Calculated results with some random noise added

Crystal; Case; Method; Energy lowering upon pairing, C_Ga(+1) + S_N(+1) + e⁻ → C_Ga–S_N(+1) [eV]
wurtzite GaN; nearest-neighbor pair of substitutional S on the N sublattice and C replacing a Ga atom; approximate HSE06; 1.04